Estimates for ideal, clean interfaces

Formula; Method; Remark; Work of separation W_sep [J/m2]
iridium (001) on Ca-terminated calcium zirconate (010); ML-predicted r²SCAN+rVV10; this method failed a lab check: a work of adhesion's change between two substrates; 1.49
I4/mcm Ta2Ni(110) on Pbcn AlTaO4(010); ML-predicted r²SCAN+rVV10; this method failed a lab check: work of separation; 2.58
Pm-3m MgAu(111) on P63/mmc Ho(0001); ML-predicted r²SCAN+rVV10; -; 2.83
P63/mmc Zr2N2S(0001) on I41/amd CaCrO4(100); ML-predicted r²SCAN+rVV10; -; 1.03